Formula & Symmetry & Theory & Direct absorption onset at α = 1 μm⁻¹ [eV] \\
\hline
triclinic C18H18BNO & P-1 & ML-r2SCAN shifted to the HSE06 gap+SOC & 3.3 \\
monoclinic BaNiPoTe6 & C2 & ML-r2SCAN+U shifted to the HSE06 gap & 0.9 \\
cubic Rb2NaWF6 & Fm-3m & ML-r2SCAN+U shifted to the HSE06 gap & 6.4 \\
orthorhombic FrMnAlF6 & Imma & ML-r2SCAN+rVV10 shifted to the HSE06 gap & 6.8 \\